# Properties predicted by machine learning for real and hypothetical materials

[ML-r2SCAN+rVV10 with HSE06 band edges] orthorhombic InGaN2(010) [wurtzite (10-10)] covered by cubic CoSi2(111) (remark: this method failed a lab check): electron Schottky barrier = -0.1 eV
[ML-r2SCAN+rVV10 with HSE06 band edges] orthorhombic SrBi2Ta2O9(100) covered by trigonal Sc2C(0001) (remark: this method failed a lab check): electron Schottky barrier = 0.7 eV
[ML-r2SCAN+rVV10 with HSE06 band edges] I4/mcm CuAl2(101) on Fm-3m CaO(100) (remark: this method failed a lab check): electron Schottky barrier = 1.6 eV
[ML-r2SCAN+rVV10 with HSE06 band edges] Pmmn Cu3Al(001) on F-43m SiGe(110) (remark: this method failed a lab check): electron Schottky barrier = 0.7 eV
[ML-r2SCAN+rVV10 with HSE06 band edges] trigonal Er2O2Se(0001) covered by orthorhombic Ag3Sn(001) (remark: this method failed a lab check; 4f levels left out): electron Schottky barrier = 1.7 eV
[ML-r2SCAN+rVV10 with HSE06 band edges] tetragonal CdSnAs2(100) covered by orthorhombic NiGe(101), lattice match 2 (remark: this method failed a lab check): electron Schottky barrier = -0.2 eV
[ML-r2SCAN+rVV10 with HSE06 band edges] Fm-3m LaS(100) on Fddd Ag2SO4(001) (remark: this method failed a lab check): electron Schottky barrier = 0.5 eV
[ML-r2SCAN+rVV10 with HSE06 band edges] monoclinic Sc2Si2O7(110) covered by orthorhombic CaAg(010) (remark: this method failed a lab check): electron Schottky barrier = 0.9 eV